| Compound | Theory | Remark | Work of separation [J/m²] |
|---|---|---|---|
| Mo₂C(111) [Pbcn] deposited on CaZn₂As₂(101̄1) [P3̄m1] | ML-r²SCAN+rVV10 | this method failed a lab check | 2.2 |
| Ir₃Si₄(100) [Pnma] deposited on MgO(100) [Fm3̄m], lattice match 2 | ML-r²SCAN+rVV10 | this method failed a lab check | 1.2 |